Values estimated by a neural network for possibly hypothetical materials (not calculations):

ML-r2SCAN, of the electrons alone, at long wavelengths gives Al9SnPo2Se8 [No. 15] a birefringence of 0.151.
ML-r2SCAN+rVV10 gives indium(III) bromide (InBr3) [No. 63] (absolute temperature 300 K) a median lifetime (heat carriers) of 10.0 ps.
ML-DFT-r2SCAN gives Y3Si3Sn2 [Cmcm] a cohesive energy with spin-orbit coupling of 4.64 eV/atom.
ML-r2SCAN+rVV10 shifted to the HSE06 gap predicts that KFe2Cl7 [No. 33] has an onset of direct absorption at 1 per μm of 3.51 eV.
ML-DFT-r2SCAN predicts that HfTi3In2 [No. 123] has a least unscreened plasma energy over polarisations of 1.45 eV.
ML-DFT-r2SCAN gives Zr4PtAg2Zn [No. 166] a mean interband ε2 from 800 to 2500 nm of 42.5.
ML-DFT-r2SCAN predicts that Zn8La2Sn [No. 12] has a mean interband ε2 from 800 to 2500 nm of 51.0.
ML-DFT-r2SCAN predicts that Rb3TlAt4 [R-3m] has an electron polaron mass of 0.74 m_e.